Neural-network predictions for known or invented materials (not first-principles results).

K3Sr3CaI8Cl15 (space group Cc), temperature: 300 by ML-r2SCAN+rVV10 -> κL (avg., isotopically pure, 300 K, r2SCAN-BTE) 0.309 W/m·K
Y11Au4Al9 (space group Cmmm) by ML-r²SCAN -> plasma frequency 2.69 eV